Machine-learning estimates, not calculations

Q: What does ML-r²SCAN+rVV10 give for a LaCuO3(01-12)/NbRu(110) stack?
A: The work of separation is 6.27 J m-2.

Task: estimate the ML-r²SCAN+rVV10 result for Pbcn FeAl3Si2(001) on Im-3m Mo(110).
Answer: work of separation 4.32 J m-2

Task: estimate the ML-r²SCAN+rVV10 result for an InTe(111)/NiTe2(0001) stack.
Answer: work of separation 0.63 J m-2

Task: estimate the ML-r²SCAN+rVV10 result for a TiSi2(010) (Fddd)/NdGa2(10-11) stack.
Answer: work of separation 2.24 J m-2

Task: estimate the ML-r²SCAN+rVV10 result for P4/mmm Ba2Nb5O9(001) on P213 ZrOS(110) (remark: this method failed a lab check: work of separation).
Answer: work of separation 1.17 J m-2

Q: What does ML-r²SCAN+rVV10 give for a HfMo2(110)/Ba3SiO5(112) stack (remark: this method failed a lab check: work of separation)?
A: The work of separation is 1.16 J m-2.

Q: What does ML-r²SCAN+rVV10 give for P63/mmc Ru2B3(10-12) on P4/nmm LaCuOS(001) (remark: this method failed a lab check: work of separation)?
A: The work of separation is 2.4 J m-2.

Q: What does ML-r²SCAN+rVV10 give for a TiTe2(0001)/Pt2Si3(0001) stack?
A: The work of separation is 1.38 J m-2.